Estimates for ideal, clean interfaces

At the ML-r²SCAN+rVV10 level, HfRu(100) on top of HoS(100) shows a W_sep of 2.6 J/m^2.
According to ML-r²SCAN+rVV10, TeO2(110) on top of PbI2(0001) [4H polytype] has a W_sep of 0.2 J/m^2.